Estimated by a model fitted to DFT

[surrogate r2SCAN+rVV10] trigonal Ge2As2Te5(0001)/perovskite YScO3(110) interface: work of separation = 0.39 J/m²
[surrogate r2SCAN+rVV10] Pnma Nb2C(201) on P63/mmc Nd(0001): work of separation = 3.12 J/m²
[surrogate r2SCAN+rVV10] Im-3m Cr(100) on P213 ZrOS(100) (remark: this method failed a lab check: work of separation): work of separation = 2.12 J/m²
[surrogate r2SCAN+rVV10] fcc Co(100)/cubic YB6(110) interface: work of separation = 3.26 J/m²
[surrogate r2SCAN+rVV10] rhombohedral KLaO2(10-14)/tetragonal SrTiN2(001) interface: work of separation = 1.51 J/m²
[surrogate r2SCAN+rVV10] phase III KNO3(11-20)/trigonal MgO2H2(0001) interface: work of separation = 0.3 J/m²
[surrogate r2SCAN+rVV10] cubic LaMg2(111)/cubic CuI(110) interface (remark: this method failed a lab check: work of separation): work of separation = 1.39 J/m²
[surrogate r2SCAN+rVV10] Cmcm ScGe2(010) on R-3m NaTmS2(0001) (remark: this method failed a lab check: work of separation): work of separation = 0.86 J/m²
[surrogate r2SCAN+rVV10] tetragonal TaP(101)/hcp Er(0001) interface: work of separation = 3.96 J/m²
[surrogate r2SCAN+rVV10] cubic BaNbO3(110)/2H-AgAlO2(10-10) interface (remark: this method failed a lab check: work of separation): work of separation = 0.94 J/m²
[surrogate r2SCAN+rVV10] cubic LaSe(100)/tetragonal TmOI(001) interface (remark: this method failed a lab check: work of separation): work of separation = 0.67 J/m²
[surrogate r2SCAN+rVV10] Pnma K2SO4(001) on Fm-3m MgS(100): work of separation = 0.38 J/m²
[surrogate r2SCAN+rVV10] fcc Au(110)/rhombohedral NaInS2(10-14) interface (remark: this method failed a lab check: work of separation): work of separation = 0.97 J/m²
[surrogate r2SCAN+rVV10] orthorhombic KO(010)/tetragonal MgF2(100) interface: work of separation = 0.34 J/m²
[surrogate r2SCAN+rVV10] hexagonal WC(10-10)/hexagonal Na3P(0001) interface (remark: this method failed a lab check: work of separation): work of separation = 1.02 J/m²
[surrogate r2SCAN+rVV10] fcc Cu(111)/tetragonal WB(112) interface: work of separation = 3.44 J/m²